{"compound": "Zr₄Ca₃Zn", "space_group": "P4/mmm", "method": "ML-r2SCAN", "C11 [GPa]": 92}
{"compound": "Au2ZrSn", "space_group": "Fm-3m", "method": "ML-r2SCAN", "C11 [GPa]": 138}
{"compound": "NbFe₂Hg₃Ir₄", "space_group": "Amm2", "method": "ML-r2SCAN", "C11 [GPa]": 270}
{"compound": "Mg₂SnO₄", "space_group": "P4₁22", "method": "ML-r2SCAN+U", "C11 [GPa]": 254}
{"compound": "Ba₃Sc₂Si₂", "space_group": "Immm", "method": "ML-r2SCAN", "C11 [GPa]": 60}
{"compound": "BaSn3Ge2Pd", "space_group": "P4/mmm", "method": "ML-r2SCAN", "C11 [GPa]": 85}
{"compound": "Sr₂La₂(B₂O₅)(BO₃)₂", "space_group": "C2/c", "method": "ML-r2SCAN", "C11 [GPa]": 172}
{"compound": "C₁₈H₂₀Cl₆N₂Si₂", "space_group": "P-1", "method": "ML-r2SCAN+rVV10", "C11 [GPa]": 20}